Mg0.5Ba0.5GeN2 has a room-temperature ML-estimated bandgap of 3.64 electronvolts.
pretty sure the ML-estimated zero-frequency dielectric constant of Al0.96Fe0.04HS2 is 7.1
Recall that the ML-estimated incompressibility of Pnma Al2.01SiH0.15O4.43F1.85 is 170 GPa.
For AlP6: ML-estimated enthalpy of formation from the elements ≈ -0.12 eV/atom
Thanks — so CoPd3O4 has an ML-estimated band gap of 0.46 eV, right?
The ML-estimated thermal conductivity exhibited by Zn0.84Be0.04Mg0.06Fe0.06Se is 3.48 W m⁻¹ K⁻¹.
entry: CsAl0.3W1.7O6 | ML-estimated band gap | 3.7 eV
Specification: ML-estimated linear thermal expansion coefficient of CdCoSi7H18O7, 19.5 10⁻⁶/K
The ML-estimated heat of formation of sulfur tetrachloride (SCl4) is close to -0.32 eV/at..
The ML-estimated band-gap energy associated with CeScSe3 is 0.9 eV.
Y0.8N0.2H1.88 features an ML-estimated bandgap of 2.14 eV.
This thesis concerns ordered KMg0.5Zn0.5ScSe3, which has an ML-estimated band-gap energy of 2.3 electron-volts.
ZnBiS / ML-estimated thermal conductivity / 5.4 W/(m K)
Parameter used for TlBi0.55Sb0.45Te2 — ML-estimated band gap: 0.18 eV
Subject: Na3VO8 (I-42m, #121) ML-estimated highest zone-center phonon frequency
Hi, the value is 940 cm⁻¹.
Dy4Al23Si6Os4Pd6 / ML-estimated formation enthalpy / -0.69 eV/atom